Estimated by a model fitted to DFT

Calculations on MoN(112̄0) with a TaSb₂(001) overlayer with surrogate r²SCAN+rVV10 yield a work of separation of 3.97 J/m².

With surrogate r²SCAN+rVV10, we obtain for Fddd TiSi2(010) on P4/nmm PrOI(001) (remark: this method failed a lab check: work of separation) a work of separation of 0.31 J/m².

With surrogate r²SCAN+rVV10, we obtain for ZrGe₂(001) with a LaPd₃(100) overlayer a work of separation of 3.09 J/m².

With surrogate r²SCAN+rVV10, we obtain for Fd-3m LaPt2(110) on Fm-3m Rb2Se(110) (remark: this method failed a lab check: work of separation) a work of separation of 0.94 J/m².

With surrogate r²SCAN+rVV10, we obtain for Zr₅Al₃C(101̄0) with a Re(0001) overlayer a work of separation of 4.08 J/m².

With surrogate r²SCAN+rVV10, we obtain for Fd-3m Y2Ti2O7(100) on P4/mbm RbAlF4(001) a work of separation of 0.34 J/m².

With surrogate r²SCAN+rVV10, we obtain for I4/mcm CuAl2(110) on R-3c GaF3(0001) (remark: this method failed a lab check: work of separation) a work of separation of 1.95 J/m².

Calculations on Ccce AuSn4(001) on I-42d AgInSe2(101) with surrogate r²SCAN+rVV10 (remark: this method failed a lab check: work of separation) yield a work of separation of 0.57 J/m².